Surrogate-model predictions

{"compound": "CuAu-type In0.5Ga0.5As", "system": "aluminum-for-indium substitution adjacent to a beryllium-for-gallium substitution (AlIn–BeGa), long-range-ordered alloy", "method": "ML-predicted HSE06", "binding energy (positive means attraction) for neutral defects [eV]": -0.06}
{"compound": "4H-silicon carbide", "system": "hafnium-for-carbon substitution adjacent to a vanadium-for-carbon substitution", "method": "surrogate HSE06", "binding energy (positive means attraction) for (Hf(C)-vanadium(C)) (q = -1) from Hf(C) (q = 0) + vanadium(C) (q = -1) [eV]": 0.53}
{"compound": "monoclinic HfO2", "space_group": "P21/c", "system": "I on O's site next to interstitial C", "method": "ML-estimated HSE06", "binding energy (positive means attraction) for neutral defects [eV]": 2.54}
{"compound": "alpha-Al2O3", "space_group": "R-3c", "system": "C on Al's site next to interstitial Cu", "method": "surrogate HSE06", "binding energy (positive means attraction) for (C(Al)-Cu(i)) (q = +1) from C(Al) (q = 0) + Cu(i) (q = +1) [eV]": 1.94}